Machine-learning estimates, not calculations

Within ML-estimated r2SCAN+rVV10, a R-3m Sb (0001)/I222 Ag₂BaSnSe₄ (010) stack (remark: this method failed a lab check: work of separation) is found to have a work of separation of 0.33 J/m².
a Pm-3m FeNi₃ (111)/P-3m1 TiTe₂ (0001) stack was studied in ML-estimated r2SCAN+rVV10, where its work of separation equals 1.48 J/m².
Be (0001) on a SiC (11−20) (4H structure) substrate was studied in ML-estimated r2SCAN+rVV10 (remark: this method failed its lab check), where its work of separation equals 2.45 J/m².
Within ML-estimated r2SCAN+rVV10, P63/mmc Co(10-10) on Cmcm CrB(010) is found to have a work of separation of 5.02 J/m².